# Values estimated by a neural network

## GaAs/GaSb heterojunction, strained to GaP (001)
ML-HSE06 + SOC results
remark: this method failed a lab check
barrier height for electrons going from the first layer to the second layer: -0.3 eV

## NiMnTeO$_{6}$ (space group C2/c)
ML-r2SCAN+U results
conduction-band effective mass: 1.9 mₑ

## In8B3C9 (space group C2/m), (001) surface
ML-LDA results
surface formation energy: 0.4 J m⁻²

## Ba$_{2}$Na$_{2}$LaTiGaS$_{8}$ (space group P-1)
ML-HSE06 results
predicted band gap: 2.7 eV